crystal	symmetry	case	method	result
Sr4La6Ce6Bi2H5	P4/mmm	La and Ce on each other's sites, charge: 0	ML-r²SCAN+rVV10	formation energy of a close antisite pair -0.08 eV
Fe$_5$Si$_2$P	No. 140	neutral vacancy on the silicon sublattice (VSi), Si-rich growth conditions	ML-r2SCAN meta-GGA	formation energy 1.35 eV